A fitted model's guesses for possibly hypothetical materials

Within ML-r2SCAN meta-GGA, Au2Cu7Mg2Rh5 (space group P-42m) is found to have a shear modulus of 55 GPa. Within ML-r2SCAN meta-GGA, BiRh2Si3 (space group P-3m1) is found to have a shear modulus of 28.6 GPa.